Machine-learning estimates, not calculations

* Ga2O3 in C2/m, interstitial H diffusion, β-phase, charge -1: ML-HSE06 activation energy for migration 0.96 eV
* zinc-blende GaAs in F-43m, N on the As sublattice and substitutional Ge on the Ga site side by side: estimated HSE06 defect-pair binding energy for Ge_Ga(+1) + N_As(0) + 2 e⁻ → Ge_Ga–N_As(-1) 0.27 eV
* alpha-quartz SiO2 in P3221, As_Si-Nb_Si pair: ML-predicted HSE06 binding energy, neutral complex from neutral partners 2.48 eV
* HfZrO4 in Pc, substitutional Y on the Zr site with Br occupying one O site as its nearest neighbour, an ordered alloy: ML-HSE06 binding energy evaluated at the host's own trapped hole's level 0.41 eV
* α-Al2O3, vacancy-mediated I_O (V_O partner) in charge state +1: surrogate r2SCAN migration energy 4.82 eV
* wurtzite GaN, iron in place of one gallium atom next to interstitial chromium: ML-predicted HSE06 binding energy at E_F = the conduction band's bottom 1.1 eV
* SnO2 in P42/mnm, migration of interstitial Pd, rutile, charge 0: estimated r2SCAN energy barrier for diffusion (excluding formation) 0.37 eV
* CdTe in F-43m, interstitial Sn diffusion, zinc-blende, charge +4: estimated r2SCAN migration barrier 1.34 eV
* hafnon, HfSiO4, La on Hf's site next to interstitial K: ML-predicted HSE06 binding energy when E_F lies at mid-gap 0.52 eV
* tetragonal SrTiO3, complex of Cl at a site normally held by O and the Si_Sr substitutional defect at nearest-neighbour separation: estimated HSE06 pair binding energy for a Fermi level at the conduction band's bottom 0.28 eV
* β-Si3N4, Fe_Si-Sc_Si pair: surrogate HSE06 (remark: shallow levels aren't counted) transition level above valence band (0/-1) 0.94 eV
* SiC, Cr on the C site paired with a C vacancy [-1], 3C: surrogate HSE06 long-range migration barrier 4.7 eV
* InGaZnO4 in P2/m, Pt migration by the interstitial mechanism, ordered crystalline, charge +4: ML-estimated r2SCAN long-range migration barrier 1.93 eV
* zinc-blende ZnSe in F-43m, In_Zn-Mn_i complex: surrogate HSE06 (remark: shallow levels aren't counted) charge transition level (+2/+1) below the conduction band minimum 0.97 eV
* GaSb in F-43m, tin migration by the interstitial mechanism, zinc-blende, charge +1: estimated HSE06 rate-limiting migration barrier 0.99 eV
* WSe2 in P63/mmc, interstitially diffusing Ti, q = +1, bulk 2H: ML-r2SCAN kinetic barrier to long-range diffusion 1.59 eV